Values estimated by a neural network (not simulated directly):

Calculations on amorphous Si0.7Sc0.3O1.85 on Ge with ML-r2SCAN with hybrid band edges (remark: a learned potential made the glass; this method failed a lab check) yield a ΔE_c (Si0.7Sc0.3O1.85 relative to Ge) of 3.91 eV.
Calculations on a GaN channel with a Sr0.4Be0.6O dielectric with ML-r2SCAN with hybrid band edges (remark: a learned potential made the glass; this method failed a lab check) yield a ΔE_c (Be0.6Sr0.4O1 relative to GaN) of 1.82 eV.